Neural-network predictions for known or invented materials:

CuAl2(110) (I4/mcm)/Ag2SiO3(001) (P2_12_12_1) interface / ML-r²SCAN+rVV10 with HSE06 band edges (remark: this method failed a lab check) / n-type SBH: 0.28 eV
Tl(0001) (P6_3/mmc)/BeS(110) (F-43m) interface / ML-r²SCAN+rVV10 with HSE06 band edges (remark: this method failed a lab check) / n-type SBH: 1.07 eV
NbN(10-11) (P-6m2)/K2PdCl6(111) (Fm-3m) interface / ML-r²SCAN+rVV10 with HSE06 band edges (remark: this method failed a lab check) / n-type SBH: 0.14 eV
Ti2GaN(0001) (P6_3/mmc)/Nb2O5(001) (C2/c) interface / ML-r²SCAN+rVV10 with HSE06 band edges (remark: this method failed a lab check) / n-type SBH: 0.30 eV
Pm-3n Nb3Sn(111) on Fm-3m SrTe(100) / ML-r²SCAN+rVV10 with HSE06 band edges (remark: this method failed a lab check) / n-type SBH: 0.45 eV
RhSi(100) (P2_13)/CoF2(100) (P4_2/mnm) interface / ML-r²SCAN+rVV10 with HSE06 band edges (remark: this method failed a lab check) / n-type SBH: 2.55 eV
SrHg(110) (Pm-3m)/Ba2BiSbO6(10-14) (R-3) interface / ML-r²SCAN+rVV10 with HSE06 band edges (remark: this method failed a lab check) / n-type SBH: 0.65 eV
Cmcm BaPd(010) on Pnma PbCl2(100) / ML-r²SCAN+rVV10 with HSE06 band edges (remark: this method failed a lab check) / n-type SBH: 0.70 eV
Co2Al9(001) (P2_1/c)/AgInTe2(001) (I-42d) interface / ML-r²SCAN+rVV10 with HSE06 band edges (remark: this method failed a lab check) / n-type SBH: 0.39 eV
P-6m2 WN(10-10) on R-3c Ga2O3(0001) / ML-r²SCAN+rVV10 with HSE06 band edges (remark: this method failed a lab check) / n-type SBH: 1.70 eV
Fm-3m PtSn2(111) on Pm-3m CsPbCl3(100), fit 3 / ML-r²SCAN+rVV10 with HSE06 band edges (remark: this method failed a lab check) / n-type SBH: 0.72 eV
Pm-3m NiAl(110) on I-42d CuGaTe2(103) / ML-r²SCAN+rVV10 with HSE06 band edges (remark: this method failed a lab check) / n-type SBH: 0.76 eV
Pr(0001) (P6_3/mmc)/Bi2Te3(0001) (R-3m) interface / ML-r²SCAN+rVV10 with HSE06 band edges (remark: this method failed a lab check; 4f levels left out) / n-type SBH: -0.61 eV
I4/mmm TiAl3(101) on P6322 CaTa4O11(10-12) / ML-r²SCAN+rVV10 with HSE06 band edges (remark: this method failed a lab check) / n-type SBH: 0.77 eV
TaN(11-20) (P-62m)/Sb2Te3(0001) (R-3m) interface / ML-r²SCAN+rVV10 with HSE06 band edges (remark: this method failed a lab check) / n-type SBH: 0.36 eV
CoGe(100) (C2/m)/RbNdSe2(10-11) (R-3m) interface / ML-r²SCAN+rVV10 with HSE06 band edges (remark: this method failed a lab check; 4f levels left out) / n-type SBH: 0.88 eV